1. barium silver zirconium selenide Ba2Ag2ZrSe5 (C2/m): ML-r2SCAN and r2SCAN+rVV10 electronic polarisability 45 Å³ per formula unit
2. Ca(H2PO2)2 (C2/c): ML-DFT-HSE06 electronic polarisability 10 Å³ per formula unit
3. bismuth molybdenum oxide Bi5Mo2O12 (Pmn21): ML-r2SCAN+U and HSE06 electronic polarisability 43 Å³ per formula unit
4. strontium zinc sulfide SrZn2S3 (C2/c): ML-DFT-HSE06 electronic polarisability 18 Å³ per formula unit
5. barium gold fluoride BaAuF4 (I4/mcm): ML-r2SCAN and HSE06 electronic polarisability 9 Å³ per formula unit
6. C10H24HgCl2N4S2 (P-1): ML-DFT-HSE06 electronic polarisability 38 Å³ per formula unit
7. Ca2MgSbAs (Cmc21): ML-DFT-HSE06 electronic polarisability 23 Å³ per formula unit
8. lead zirconium oxide PbZr2O6 (C222): ML-DFT-r2SCAN electronic polarisability 17 Å³ per formula unit
9. GdZn2O4 (C2/c): ML-r2SCAN and HSE06 electronic polarisability 11 Å³ per formula unit
10. strontium beryllium arsenide Sr2BeAs2 (Cmc21): ML-DFT-HSE06 electronic polarisability 21 Å³ per formula unit
11. Ca2MoO5 (C2/c): ML-DFT-r2SCAN electronic polarisability 13 Å³ per formula unit
12. rubidium silver magnesium oxide RbAgMg2O3 (P42/mnm): ML-DFT-HSE06 electronic polarisability 11 Å³ per formula unit
13. DyInO3 (Pnma): ML-DFT-HSE06 electronic polarisability 8 Å³ per formula unit
14. strontium calcium oxide SrCaO2 (Pnma): ML-DFT-r2SCAN electronic polarisability 6.7 Å³ per formula unit
15. yttrium bismuth hafnium oxide YBiHf2O7 (Cc): ML-DFT-r2SCAN electronic polarisability 20 Å³ per formula unit
16. KNb2Ag3Pt2F12 (C2/m): ML-DFT-HSE06 electronic polarisability 35 Å³ per formula unit